Estimates from a network trained on simulations for materials that may not exist

We ran ML-r2SCAN meta-GGA on MgZn6Pb (space group P4/mmm, No. 123) and found that its bulk modulus is 62 GPa. When I on Te's site in Rb2Te3 (space group Pnma) is calculated with ML-r2SCAN+rVV10 with HSE06 band edges (remark: further charges may be stable), the transition level above valence band (+1/0) is 0.6 eV.